Surrogate-model predictions (not simulated directly):

Q: What does ML-GW (G₀W₀@r2SCAN) give for C6O3P6 in P21, No. 4?
A: The estimated band gap is 3.58 eV.

Q: What does ML-HSE give for Si12H8CdI2N4O in P21, No. 4?
A: The estimated band gap is 2.47 eV.

Task: estimate the ML-HSE result for Sc31MnO64 in Cm, No. 8.
Answer: estimated band gap 3.51 eV

Task: estimate the ML-HSE06+D3 result for SiGeSe3 in R3, No. 146.
Answer: estimated band gap 2.09 eV

Task: estimate the ML-HSE result for RhV12Ge3 in Pmmm, No. 47.
Answer: estimated band gap 0.00 eV

Task: estimate the ML-HSE result for InRbTeSe in Ima2, No. 46.
Answer: estimated band gap 2.43 eV

Q: What does ML-GW (G₀W₀@r2SCAN) give for AlGeP in Imm2?
A: The estimated band gap is 1.59 eV.

Task: estimate the ML-HSE result for Rb2F3 in Cmc21.
Answer: estimated band gap 2.92 eV

Task: estimate the ML-HSE result for TaHSe2 in R3m, No. 160.
Answer: estimated band gap 2.23 eV

Q: What does ML-HSE give for SnCuSrTe3 in P21/m, No. 11?
A: The estimated band gap is 0.00 eV.

Task: estimate the ML-HSE result for Y2AgCuO4 in P63.
Answer: estimated band gap 3.08 eV

Q: What does ML-HSE give for TcReSe2S2 in P-1, No. 2?
A: The estimated band gap is 1.35 eV.